All values below are estimates from a machine-learned model of what the named method would give, not calculations or measurements. Some random noise has been added.

ML-predicted r2SCAN dopant segregation energy for the B interstitial at an interface site in the ScSi/Si(111) stack (remark: an idealized interface): -3.4 eV.
Estimated bulk-to-interface transfer energy (dopant energy at the best interface site minus that in the semiconductor) for one O atom in an interstitial position sitting between the Y5Ge3 film and the Si(001) surface (remark: an idealized interface) (ML-predicted r2SCAN): -3.3 eV.
In the ML-predicted HSE06 description of the first-neighbour pair formed by substitutional Si on the O site and the Nb_i defect in anatase TiO2 (remark: all defects neutral), the pair binding energy is 0.71 eV.
What does ML-predicted r2SCAN+rVV10 give for the interfacial work of separation of In(101) in contact with TiO2-ended cubic perovskite-type SrTiO3(001) across an interface containing 10.5 S atoms per square nanometre (remark: this method failed a lab check: a work of adhesion's change between two substrates)? 0.8 J/m².
ML-predicted HSE06 | bixbyite In2O3 with Pd on the In sublattice sitting right next to the Sb-on-O substitution | defect binding energy (pair and separate parts all uncharged, positive means bound) | 1.06 eV
ML-predicted HSE06 predicts the neutral complex binding energy for the first-neighbour pair formed by Cu at an interstitial site and the Ga-on-Si substitution in SiGe (F-43m) to be 1.4 eV.
System: the Pt-on-Mo substitution as a nearest neighbour of an added B atom on top of the layer in monolayer MoS2; functional: ML-predicted HSE06; binding energy (drop in energy from two distant neutral defects to one neutral pair): 3.4 eV.
ML-predicted HSE06 | substitutional Ta on the Ga site directly beside Se at a site normally held by Sb in zinc-blende GaSb | binding energy (neutral pair relative to its separate neutral parts, positive if bound) | 0.8 eV
In this work, the defect binding energy (pair and separate parts all uncharged, positive means bound) for SiGe containing the Re_Si substitutional defect and S at an interstitial site as nearest neighbours at the ML-predicted HSE06 level is 1.3 eV.
In the case of an interface between Gd3Si5 (AlB2 type with ordered vacancies) and Ge(111) containing Bi on the Ge sublattice (remark: an idealized interface), the segregation energy (final minus initial energy as the dopant leaves the semiconductor interior for the best interface site) from ML-predicted r2SCAN is about -1.40 eV.
In the case of the Al-on-Ce substitution next to Bi at a site normally held by O in CeO2 (Fm-3m), the pair binding energy (energy of the isolated neutral defects minus that of the neutral pair) from ML-predicted HSE06 is 3.71 eV.
In the ML-predicted HSE06 description of a vacancy left by a missing N atom next to Ag substituting for B in BN (P63/mmc), the neutral-pair binding energy (positive when the pair is more stable than its separate neutral parts) is 7.46 eV.
The value we adopt for the ML-predicted HSE06 neutral binding energy (referenced to the two isolated neutral defects, positive if pairing is favoured) of substitutional Na on the Cu site with F on the O sublattice as its nearest neighbour in Cu2O (Pn-3m) is about 0.6 eV.
With ML-predicted HSE06, the complex binding energy (sum of the two neutral formation energies minus that of the neutral pair) for Sn at a site normally held by Y immediately neighbouring the C_Y substitutional defect in Y2O3 (Ia-3) is about 1.5 eV.
System: the Mn_i defect at an interface site in the ZrGe2/SiGe(001) stack (remark: an idealized interface); functional: ML-predicted r2SCAN; bulk-to-interface transfer energy (dopant energy at the best interface site minus that in the semiconductor): -2.1 eV.
What does ML-predicted r2SCAN give for the work of separation (relaxed, with the impurity staying on whichever surface gives the lower energy) of Pd(111) deposited over S at 4.6 atoms per nm² on ZnO(11-20) (wurtzite structure) (remark: not checked against measurements)? 0.3 J/m2.
We report the ML-predicted r2SCAN relaxed separation energy per unit area for Rh(111) bonded to O-ended PtCoO2(0001) (delafossite structure) with an amount of Al equivalent to 0.43 ML in between (remark: not checked against measurements) as 3.2 J/m².
